Q: What does ML-r²SCAN+rVV10 give for tetragonal Bi1 La1 Sr1 (P4/nmm)?
A: The DOS(EF) (with SOC) is 0.558 per eV per atom.

Q: What does ML-r2SCAN give for trigonal As2 Ba1 Hf1 Pd12 Sb1 (P3m1)?
A: The CIELAB lightness L* is 77.4.

Task: estimate the ML-r2SCAN result for tetragonal Ge2 Ni1 Y5 (I4₁/amd).
Answer: intensity reflection coefficient at 450 nm 42.0 %

Q: What does ML-r2SCAN give for tetragonal Ag1 Ga8 Sn4 Y2 (P4/mmm)?
A: The ωp,max is 5.93 eV.